| Compound | Symmetry | Case | Method | Remark | Result |
|---|---|---|---|---|---|
| monoclinic Nd$_3$AlFe$_2$NiO$_9$ | Pc | - | ML-r2SCAN+U | - | enthalpy of formation -2.84 eV/atom |
| amorphous Zn66Co19Mg15 oxide | - | - | ML-r2SCAN+rVV10 | a learned potential made the glass | formation energy relative to the pure elements -1.77 eV/atom |
| Pd(111) on Ca-ended CaZrO3(010) (orthorhombic perovskite structure) | - | - | ML-r2SCAN+rVV10 | this method failed a lab check | W$_{sep}$ 1.28 J m-2 |
| triclinic RbTlGa$_2$Fe$_2$Cl$_{12}$ | P$\bar{1}$ | - | ML-r2SCAN+U | - | electron band mass 22.9 m0 |
| amorphous (SiO$_2$)$_{0.646}$(Al$_2$O$_3$)$_{0.242}$(TiO$_2$)$_{0.112}$ | - | - | ML-HSE06 | a learned potential made the glass | predicted band gap including tail states 4.53 eV |
| CuAu (101) on top of MnP-type NiSi (111) | - | - | ML-r2SCAN+rVV10 | this method failed a lab check | W$_{sep}$ 2.65 J m-2 |
| triclinic CaFe$_2$(P$_2$O$_7$)$_2$ (01$\bar{1}$) surface | P$\bar{1}$ | from the bulk band edges | ML-r2SCAN+U | - | ionization potential (IP) 8.56 eV |
| rhombohedral As$_2$Se$_2$S | R$\bar{3}$m | - | ML-HSE06+D3 | without LO-TO splitting | ω$_{max}$(Γ) 290 cm⁻¹ |
| KTl7U2O10 | Cm | F on O's site | an ML model of the study of a defect (r2SCAN, against HSE06's band edges) | further charges may be stable | energy of formation of the defect with the Fermi energy at the gap centre, in the growth limit that favours it 0.26 eV |
| SnNb | Cmc21 | - | ML-r2SCAN | - | free-carrier plasma frequency 2.74 eV |
| amorphous As$_{14}$Se$_{86}$ | - | - | ML-r2SCAN+D3 | a learned potential made the glass | predicted E$_g$ excluding tail states 1.61 eV |
| amorphous La$_{0.53}$Sn$_{0.47}$O$_{1.487}$N$_{0.165}$ | - | - | ML-r2SCAN with HSE06's shift | a learned potential made the glass; this method failed a lab check | predicted optical band gap (Tauc) 3.14 eV |
| Pt (111)/1L Bi$_2$Te$_3$ junction | - | - | ML-r2SCAN+rVV10 with HSE06 band edges | this method failed a lab check | n-type Schottky barrier -0.46 eV |
| monoclinic Bi$_3$In$_5$S$_{12}$ | C2/m | F atom occupying a S lattice site (F$_{\mathrm{S}}$) | ML-HSE06 | further charges may be stable | (+/0) charge transition level above the VBM 2.12 eV |
| 1T-TaS$_2$/1L PtS$_2$ junction | - | - | ML-r2SCAN+rVV10 | - | rigid work of separation 0.28 J m-2 |
| tetragonal Mg$_2$ZnGa | P4/mmm | - | ML-r2SCAN | - | predicted energy gap 0.00 eV |
| MoSi$_2$ (110)/1L WS$_2$ junction | - | - | ML-r2SCAN+rVV10 | - | rigid work of separation 0.65 J m-2 |
| cubic CsEuCuF$_6$ | F$\bar{4}$3m | - | ML-r2SCAN+U | without LO-TO splitting | ω$_{max}$(Γ) 495 cm⁻¹ |
| amorphous (SiO$_2$)$_{0.639}$(Sc$_2$O$_3$)$_{0.265}$(La$_2$O$_3$)$_{0.095}$ | - | - | ML-HSE06 | a learned potential made the glass | predicted band gap including tail states 5.64 eV |
| La6FeAg2 | P21/c | (100) surface | ML-r2SCAN | - | γ$_{surf}$ 0.73 J m-2 |
| Cs$_2$HgO$_2$ (110)/SnO$_2$ (100) stack | - | - | ML-r2SCAN+rVV10 with HSE06 band edges | - | VBO (Cs$_2$HgO$_2$ − SnO$_2$) 2.66 eV |
| tetragonal Au$_4$Ge (110) surface | P4/nbm | - | ML-RPBE | - | energy of adsorption of OH (GGA-RPBE) 0.59 eV |
| LiTi3N4 | P-3 | - | ML-PBEsol | - | electrical resistivity at 300 K 49 μΩ cm |
| CoRh2S4 | Fd-3m | - | ML-r2SCAN | without LO-TO splitting | ω$_{max}$(Γ) 379 cm⁻¹ |